Surrogate-model predictions

{"compound": "tetragonal Mo3B2 (100) covered by trigonal tantalum hemicarbide (01-11)", "method": "ML-estimated r²SCAN+rVV10", "work of separation [J/m²]": 4.4}
{"compound": "orthorhombic osmium diantimonide (010) covered by cubic trinickel silicide (100)", "method": "ML-estimated r²SCAN+rVV10", "remark": "this method failed a lab check: work of separation", "work of separation [J/m²]": 2.9}
{"compound": "tetragonal dititanium nitride (111) covered by cubic iridium (111)", "method": "ML-estimated r²SCAN+rVV10", "work of separation [J/m²]": 5.6}
{"compound": "silicon carbide (100) (F-43m) covered by cubic vanadium dihydride (110)", "method": "ML-estimated r²SCAN+rVV10", "remark": "this method failed a lab check: work of separation", "work of separation [J/m²]": 3.9}
{"compound": "orthorhombic scandium aluminate (100) covered by tetragonal niobium arsenide (001)", "method": "ML-estimated r²SCAN+rVV10", "remark": "this method failed a lab check: work of separation", "work of separation [J/m²]": 2.2}
{"compound": "cubic strontium zirconate (110) covered by cubic rhodium (100)", "method": "ML-estimated r²SCAN+rVV10", "remark": "this method failed a lab check: work of separation", "work of separation [J/m²]": 1.8}
{"compound": "orthorhombic nickel monoboride (110) covered by cubic platinum (111)", "method": "ML-estimated r²SCAN+rVV10", "work of separation [J/m²]": 3.6}
{"compound": "tetragonal thorium tetrachloride (001) covered by tetragonal barium peroxide (110)", "method": "ML-estimated r²SCAN+rVV10", "work of separation [J/m²]": 0.7}
{"compound": "cubic ZrW2 (110) covered by cubic LiGa (110)", "method": "ML-estimated r²SCAN+rVV10", "work of separation [J/m²]": 3.1}
{"compound": "Im-3m Fe(111) on P6/mmm YGa2(11-20)", "method": "ML-estimated r²SCAN+rVV10", "work of separation [J/m²]": 3.5}
{"compound": "P63/mmc Pt2B(0001) on P4/mmm PdHg(101)", "method": "ML-estimated r²SCAN+rVV10", "work of separation [J/m²]": 3.1}
{"compound": "cubic scandium nitride (100) covered by orthorhombic copper diselenide (101)", "method": "ML-estimated r²SCAN+rVV10", "remark": "this method failed a lab check: work of separation", "work of separation [J/m²]": 0.8}
{"compound": "tetragonal barium orthoplumbate (110) covered by cubic silver (111)", "method": "ML-estimated r²SCAN+rVV10", "remark": "this method failed a lab check: work of separation", "work of separation [J/m²]": 1}
{"compound": "tetragonal pentamolybdenum trisilicide (101) covered by cubic MgAg (110)", "method": "ML-estimated r²SCAN+rVV10", "work of separation [J/m²]": 2.5}
{"compound": "Al3Sc (111)/wurtzite-type aluminum nitride (11−20)", "method": "ML-estimated r²SCAN+rVV10", "remark": "this method failed its lab check", "work of separation [J/m²]": 2.1}
{"compound": "lanthanum (111)/Si-terminated A15-type trimolybdenum silicide (110)", "method": "ML-estimated r²SCAN+rVV10", "remark": "this method has passed no lab check, and failed one on pairs that react", "work of separation [J/m²]": 2.9}
{"compound": "cubic hafnium oxide (110) covered by cubic strontium fluoride (111)", "method": "ML-estimated r²SCAN+rVV10", "work of separation [J/m²]": 1.3}
{"compound": "rhombohedral alumina (01-12) covered by cubic scandium dodecaboride (111)", "method": "ML-estimated r²SCAN+rVV10", "remark": "this method failed a lab check: work of separation", "work of separation [J/m²]": 1.9}
{"compound": "orthorhombic lanthanum borate (101) covered by cubic lanthanum bismuthide (100)", "method": "ML-estimated r²SCAN+rVV10", "remark": "this method failed a lab check: work of separation", "work of separation [J/m²]": 0.7}
{"compound": "P63/mmc PdTe(0001) on P6222 NbSi2(0001)", "method": "ML-estimated r²SCAN+rVV10", "work of separation [J/m²]": 3.1}
{"compound": "orthorhombic Ti2Se (100) covered by cubic MgPd (110)", "method": "ML-estimated r²SCAN+rVV10", "work of separation [J/m²]": 2.3}
{"compound": "rhombohedral bismuth triiodide (0001) covered by cubic platinum (111)", "method": "ML-estimated r²SCAN+rVV10", "remark": "this method failed a lab check: work of separation", "work of separation [J/m²]": 0.8}
{"compound": "palladium (111)/lithiophosphate-type lithium phosphate (110)", "method": "ML-estimated r²SCAN+rVV10", "remark": "this method failed a lab check: a work of adhesion's change between two substrates", "work of separation [J/m²]": 0.7}
{"compound": "tetragonal Cu2HgGeS4 (110) covered by tetragonal VNi3 (101)", "method": "ML-estimated r²SCAN+rVV10", "remark": "this method failed a lab check: work of separation", "work of separation [J/m²]": 3.3}
{"compound": "Pm-3m Pd3Sn(110) on Fd-3m Ge(110)", "method": "ML-estimated r²SCAN+rVV10", "remark": "this method failed a lab check: work of separation", "work of separation [J/m²]": 2.7}
{"compound": "monoclinic scandium niobate (010) covered by rhombohedral aluminum fluoride (01-12)", "method": "ML-estimated r²SCAN+rVV10", "work of separation [J/m²]": 1.1}
{"compound": "cubic aluminum phosphide (110) covered by hexagonal PtSn (10-11)", "method": "ML-estimated r²SCAN+rVV10", "remark": "this method failed a lab check: work of separation", "work of separation [J/m²]": 1.7}
{"compound": "trigonal Sb2Te (0001) covered by hexagonal yttrium diboride (10-10)", "method": "ML-estimated r²SCAN+rVV10", "work of separation [J/m²]": 2}
{"compound": "cubic ytterbium (110) covered by orthorhombic titanium monosilicide (001)", "method": "ML-estimated r²SCAN+rVV10", "work of separation [J/m²]": 1.9}
{"compound": "titanium (0001)/titanium disilicide (001) (C54 type)", "method": "ML-estimated r²SCAN+rVV10", "remark": "this method has passed no lab check, and failed one on pairs that react", "work of separation [J/m²]": 4.2}
{"compound": "rhombohedral BiAlO3 (11-20) covered by cubic diiridium phosphide (110)", "method": "ML-estimated r²SCAN+rVV10", "remark": "this method failed a lab check: work of separation", "work of separation [J/m²]": 1.8}
{"compound": "rhombohedral molybdenum diboride (10-11) covered by tetragonal FeNi (001)", "method": "ML-estimated r²SCAN+rVV10", "work of separation [J/m²]": 5.3}